Formula	Symmetry	System	Functional	Remark	Result
Ta2Se/PdSe2 monolayer	-	-	ML-r²SCAN+rVV10 with HSE06 band edges	this method failed a lab check	Schottky barrier to the conduction band 0.6 eV
TcMnTa2	P4/mmm	-	ML-r2SCAN	-	incompressibility 265 GPa
Sn2SeS	R3m	(0001) surface	ML-r2SCAN	-	surface energy per unit area 0.1 J/m^2
La2SeSI2	Cm	-	ML-r²SCAN+rVV10	-	shear modulus of elasticity 14 GPa
Sn	Fm-3m	dilute Ba solute	ML-r2SCAN	-	heat of solution ΔH_sol from the pure element -1.0 eV
LuCaBaSi2O2N2F5	I-4	-	ML-HSE06	-	predicted energy gap 5.4 eV
Ti2Zr2C3	C2/m	Ti–C exchange defect, charge: 0	ML-r2SCAN	-	E_f (close antisite pair) 7.9 eV
Sc2Ba3Te6	R-3c	(12-32) slab	ML-r2SCAN	-	valence band maximum below the vacuum level 4.5 eV
AuIrZr2	Amm2	-	ML-r2SCAN	-	predicted energy gap 0.0 eV
amorphous SiO2/HfO2 with an oxide layer of 50% B and 50% V	-	-	ML-r2SCAN	a learned potential made the glass; this method failed a lab check; the HfO2 is largely crystalline	ΔVth -0.19 V
amorphous As23Al22Te32Se23	-	-	ML-r²SCAN+rVV10	a learned potential made the glass	E_form -0.3 eV/atom
BiGa4Ag	C2/m	(010) slab	ML-r2SCAN	-	vacuum work function 4.2 eV
Li2NaP	Fm-3m	native phosphorus interstitial (P_i)	ML-r²SCAN with HSE06 band edges	further charges may be stable	(0/−) defect level above the top of the valence band 0.9 eV
La0.6Si0.4O1.48N0.146 glass	-	-	ML-r²SCAN+rVV10	a learned potential made the glass	volumetric mass density 5.1 g/cc
Pnnm Ti2Se(100) deposited on Pm-3m LaAlO3(110)	-	-	ML-r²SCAN+rVV10	this method failed a lab check	work of separation 2.0 J/m^2
ThMgTc7IrAu5	P3m1	(01-12) surface	ML-r2SCAN	-	H adsorption energy (r2SCAN) -0.7 eV
Pb2Ir2Rb3Cs3O12	Pnma	-	ML-r2SCAN	-	CBM effective mass 12 m_e
Nb	Im-3m	dilute Ga solute	ML-r2SCAN	-	heat of solution ΔH_sol from the pure element -0.8 eV
η-carbide Mn3W3C	-	-	ML-PBEsol	-	shear modulus of elasticity 159 GPa
Bi4InCa	Cmcm	Bi–Ca exchange defect, charge: 0	ML-r²SCAN+rVV10	-	E_f (close antisite pair) 0.8 eV
Pu2K3Fr3F14	Cm	-	ML-r²SCAN+U	without LO-TO splitting	highest-frequency Γ mode without LO–TO splitting 487 1/cm
bilayer ZrSeS	-	-	ML-r²SCAN+rVV10	this method failed a lab check	work of separation 0.28 J/m^2
Nb2LiO4	Pnnm	(010) slab	ML-BEEF-vdW, on RPBE's structures	-	adsorption energy ΔE_H calculated with the BEEF-vdW functional 0.5 eV
61SiO2·30HfO2·9MgO glass	-	-	ML-r²SCAN+rVV10	a learned potential made the glass	E_form -3.2 eV/atom